At the ML-r2SCAN level, Am2Ge2O7 (Fd-3m) shows a high-frequency dielectric constant ε∞ (r2SCAN) of 5.17.

At the ML-r2SCAN+U and HSE06 level, YTlO4 (Immm) shows an ε∞ of 4.61.

According to ML-HSE06, on the structure from r2SCAN+U, Sr2CoScO5 (P21) has an ε∞ of 4.00.

According to ML-HSE06, LaTb7Ge4B8O32 (P-1) has an ε∞ of 3.41.

At the ML-r2SCAN level, K2CdSeS (P21/m) shows a high-frequency dielectric constant ε∞ (r2SCAN) of 4.05.

According to ML-r2SCANh, Cd2Ti3O8 (C2/m) has an ε∞ of 4.79.

At the ML-r2SCANh level, LaSnAsO (P2/m) shows an ε∞ of 9.7.

According to ML-HSE06, Zn3SnGe2Te6 (P3m1) has an ε∞ of 14.4.

According to ML-r2SCAN, Zn2SiS4 (I-4) has a high-frequency dielectric constant ε∞ (r2SCAN) of 5.33.

At the ML-HSE06 level, sodium gallium hydride (Cmcm) shows an ε∞ of 2.74.

At the ML-r2SCAN level, CaZn2As2 (P-3m1) shows a high-frequency dielectric constant ε∞ (r2SCAN) of 10.9.

According to ML-HSE06, Cu2Nb2O7 (C2/m) has an ε∞ of 4.07.